{"formula": "ordered Sr2Si1.5Ge1.5O8", "sg": "P-1", "case": "B_i center", "xc": "an ML model of the study of a defect (r2SCAN, against HSE06's band edges)", "remark": "further charges may be stable", "defect formation energy (DFE) with EF at the center of the band gap, under defect-favoring growth conditions [eV]": 2.70}
{"formula": "Li4US5", "sg": "I4/m", "case": "S_i center, growth conditions giving the lowest defect formation energy", "xc": "ML-r2SCAN with HSE06 band edges", "remark": "further charges may be stable", "formation energy for EF in the middle of the band gap [eV]": 1.27}
{"formula": "Li2BeGeTe4", "sg": "I-4", "case": "F on Te's site, in the growth that favours it most", "xc": "ML-r2SCAN with HSE06 band edges", "remark": "further charges may be stable", "formation energy for EF in the middle of the band gap [eV]": 2.15}
{"formula": "MgRh2O4", "sg": "Pnma", "case": "Na_i center", "xc": "an ML model of the study of a defect (r2SCAN, against HSE06's band edges, with one trapped carrier's self-interaction removed)", "remark": "further charges may be stable", "defect formation energy (DFE) with EF at the center of the band gap, under defect-favoring growth conditions [eV]": 4.76}
{"formula": "ordered ZnGe0.5Sn0.5P2", "sg": "I-4", "case": "Ge_Zn center, growth conditions giving the lowest defect formation energy", "xc": "ML-r2SCAN with HSE06 band edges", "remark": "further charges may be stable", "formation energy for EF in the middle of the band gap [eV]": 1.17}
{"formula": "Ba2Ga6O11", "sg": "Pnnm", "case": "Zn_Ga center, growth conditions giving the lowest defect formation energy", "xc": "ML-r2SCAN with HSE06 band edges", "remark": "further charges may be stable", "formation energy for EF in the middle of the band gap [eV]": 0.63}
{"formula": "Ag2PbGeS4", "sg": "Ama2", "case": "V_Ag center, growth conditions giving the lowest defect formation energy", "xc": "ML-r2SCAN with HSE06 band edges", "remark": "further charges may be stable", "formation energy for EF in the middle of the band gap [eV]": -0.12}
{"formula": "Ra2MgF6", "sg": "I4/mmm", "case": "C_Mg center, growth conditions giving the lowest defect formation energy", "xc": "ML-r2SCAN with HSE06 band edges", "remark": "further charges may be stable", "formation energy for EF in the middle of the band gap [eV]": 2.59}
{"formula": "Ba2Sr2Sb3", "sg": "C2/m", "case": "H_i center", "xc": "an ML model of the study of a defect (r2SCAN, against HSE06's band edges)", "remark": "further charges may be stable", "defect formation energy (DFE) with EF at the center of the band gap, under defect-favoring growth conditions [eV]": 0.81}
{"formula": "Na4PbO4", "sg": "P-1", "case": "H_i center, growth conditions giving the lowest defect formation energy", "xc": "ML-r2SCAN with HSE06 band edges", "remark": "further charges may be stable", "formation energy for EF in the middle of the band gap [eV]": -0.11}
{"formula": "KCoTaS3", "sg": "P21/m", "case": "S_Ta center, growth conditions giving the lowest defect formation energy", "xc": "ML-r2SCAN+rVV10 with HSE06 band edges", "remark": "further charges may be stable", "formation energy for EF in the middle of the band gap [eV]": 2.32}
{"formula": "K4MgP14", "sg": "C2/c", "case": "Se_P center, growth conditions giving the lowest defect formation energy", "xc": "ML-r2SCAN+rVV10 with HSE06 band edges", "remark": "further charges may be stable", "formation energy for EF in the middle of the band gap [eV]": 1.78}
{"formula": "AsS2", "sg": "P21", "case": "O on S's site", "xc": "an ML model of the study of a defect (r2SCAN+rVV10, against HSE06's band edges)", "remark": "further charges may be stable", "defect formation energy (DFE) with EF at the center of the band gap, under defect-favoring growth conditions [eV]": 0.46}
{"formula": "Li2MgSi", "sg": "P-43m", "case": "Zn_Si center, growth conditions giving the lowest defect formation energy", "xc": "ML-r2SCAN with HSE06 band edges", "remark": "further charges may be stable", "formation energy for EF in the middle of the band gap [eV]": 0.95}
{"formula": "NiSO4", "sg": "Cmcm", "case": "Ni_i center, growth conditions giving the lowest defect formation energy", "xc": "ML-r2SCAN with HSE06 band edges", "remark": "further charges may be stable", "formation energy for EF in the middle of the band gap [eV]": 2.43}
{"formula": "CuGa3As2Se2", "sg": "P-4m2", "case": "Co_Ga center, growth conditions giving the lowest defect formation energy", "xc": "ML-r2SCAN with HSE06 band edges", "remark": "further charges may be stable", "formation energy for EF in the middle of the band gap [eV]": 0.73}
{"formula": "LiTa3O8", "sg": "P21/c", "case": "Rh on Ta's site", "xc": "an ML model of the study of a defect (r2SCAN, against HSE06's band edges)", "remark": "further charges may be stable", "defect formation energy (DFE) with EF at the center of the band gap, under defect-favoring growth conditions [eV]": 1.27}
{"formula": "In2S3", "sg": "R-3", "case": "S_i center, growth conditions giving the lowest defect formation energy", "xc": "ML-r2SCAN+rVV10 with HSE06 band edges", "remark": "further charges may be stable", "formation energy for EF in the middle of the band gap [eV]": 1.01}
{"formula": "TlCeSiS4", "sg": "P-1", "case": "Tl_Ce center, growth conditions giving the lowest defect formation energy", "xc": "ML-r2SCAN+rVV10 with HSE06 band edges", "remark": "further charges may be stable", "formation energy for EF in the middle of the band gap [eV]": 0.55}
{"formula": "ZnTe", "sg": "P63mc", "case": "N on Te's site, in the growth that favours it most", "xc": "ML-r2SCAN+rVV10 with HSE06 band edges", "remark": "further charges may be stable", "formation energy for EF in the middle of the band gap [eV]": 1.53}
{"formula": "AgAl2PSe2", "sg": "I-4m2", "case": "Si on Al's site, in the growth that favours it most", "xc": "ML-r2SCAN+rVV10 with HSE06 band edges", "remark": "further charges may be stable", "formation energy for EF in the middle of the band gap [eV]": 0.82}
{"formula": "CuSi3P2", "sg": "P1", "case": "V_P center, growth conditions giving the lowest defect formation energy", "xc": "ML-r2SCAN with HSE06 band edges", "remark": "further charges may be stable", "formation energy for EF in the middle of the band gap [eV]": 2.22}
{"formula": "rock-salt MgO", "case": "Br_O center, growth conditions giving the lowest defect formation energy", "xc": "ML-r2SCAN with HSE06 band edges", "remark": "further charges may be stable", "formation energy for EF in the middle of the band gap [eV]": 2.91}
{"formula": "Sr3Ti2O7", "sg": "I4/mmm", "case": "Ta_Ti center, growth conditions giving the lowest defect formation energy", "xc": "ML-r2SCAN with HSE06 band edges", "remark": "further charges may be stable", "formation energy for EF in the middle of the band gap [eV]": -1.70}
{"formula": "ordered Mg0.5Cd0.5Se", "sg": "P-4m2", "case": "Mg_Cd center, growth conditions giving the lowest defect formation energy", "xc": "ML-r2SCAN+rVV10 with HSE06 band edges", "remark": "further charges may be stable", "formation energy for EF in the middle of the band gap [eV]": -0.02}
{"formula": "AgInGeTe4", "sg": "I-4", "case": "F_Te center, growth conditions giving the lowest defect formation energy", "xc": "ML-r2SCAN+rVV10 with HSE06 band edges", "remark": "further charges may be stable", "formation energy for EF in the middle of the band gap [eV]": 1.52}
{"formula": "Mg3AgGe2Te2S4", "sg": "P63", "case": "S_Te center, growth conditions giving the lowest defect formation energy", "xc": "ML-r2SCAN+rVV10 with HSE06 band edges", "remark": "further charges may be stable", "formation energy for EF in the middle of the band gap [eV]": -0.02}
{"formula": "BeGeAsSb", "sg": "Cc", "case": "N_Ge center", "xc": "an ML model of the study of a defect (r2SCAN, against HSE06's band edges)", "remark": "further charges may be stable", "defect formation energy (DFE) with EF at the center of the band gap, under defect-favoring growth conditions [eV]": 3.81}
{"formula": "HgGaPSe", "sg": "R3m", "case": "N_Ga center", "xc": "an ML model of the study of a defect (r2SCAN+rVV10, against HSE06's band edges)", "remark": "further charges may be stable", "defect formation energy (DFE) with EF at the center of the band gap, under defect-favoring growth conditions [eV]": 3.82}
{"formula": "ZnBeTe2", "sg": "Pmn21", "case": "Sr_Be center, growth conditions giving the lowest defect formation energy", "xc": "ML-r2SCAN+rVV10 with HSE06 band edges", "remark": "further charges may be stable", "formation energy for EF in the middle of the band gap [eV]": 2.01}
{"formula": "Li2SiSeS2", "sg": "Imm2", "case": "Si_Li center, growth conditions giving the lowest defect formation energy", "xc": "ML-r2SCAN with HSE06 band edges", "remark": "further charges may be stable", "formation energy for EF in the middle of the band gap [eV]": 2.15}
{"formula": "SrY2Si2S8", "sg": "Cc", "case": "interstitial Sr, in the growth that favours it most", "xc": "ML-r2SCAN with HSE06 band edges", "remark": "further charges may be stable", "formation energy for EF in the middle of the band gap [eV]": 2.11}